Estimated by a model fitted to DFT

| Compound | Theory | Remark | Ideal work of separation [J/m²] |
|---|---|---|---|
| Ti5Si4 (101) (P41212)/SrNiF6 (10-10) (R-3m) stack | surrogate r²SCAN+rVV10 | this method failed a lab check: work of separation | 4.18 |
| ThNi2 (0001) (P6/mmm)/W (111) (Im-3m) stack | surrogate r²SCAN+rVV10 | - | 5 |
| HfO2 (001) (Pbca)/Ca4As2O (001) (I4/mmm) stack | surrogate r²SCAN+rVV10 | - | 1.23 |
| Ir (111) (Fm-3m)/GeSb2Te4 (0001) (R-3m) stack | surrogate r²SCAN+rVV10 | this method failed a lab check: work of separation | 1.75 |
| C (0001) (P63/mmc)/LaCd (111) (Pm-3m) stack | surrogate r²SCAN+rVV10 | - | 0.81 |
| GeO2 (100) (P42/mnm)/InSe (0001) (R3m) stack | surrogate r²SCAN+rVV10 | - | 0.21 |
| Fd-3m YPt2(111) on F-43m ZnS(110) | surrogate r²SCAN+rVV10 | this method failed a lab check: work of separation | 1.85 |
| Sn (100) (I41/amd)/MoO2 (010) (P21/c) stack | surrogate r²SCAN+rVV10 | - | 0.79 |
| Gd2BiO2 (101) (I4/mmm)/MgTiO3 (01-12) (R-3) stack | surrogate r²SCAN+rVV10 | this method failed a lab check: work of separation | 1.56 |
| W (110) (Im-3m)/Cr3C (010) (Pnma) stack | surrogate r²SCAN+rVV10 | - | 6.23 |
| Cr3Si (100) (Pm-3n)/BP (100) (F-43m) stack | surrogate r²SCAN+rVV10 | this method failed a lab check: work of separation | 4.57 |
| Sb2Te (0001) (P-3m1)/Nb5Te4 (110) (I4/m) stack | surrogate r²SCAN+rVV10 | - | 0.33 |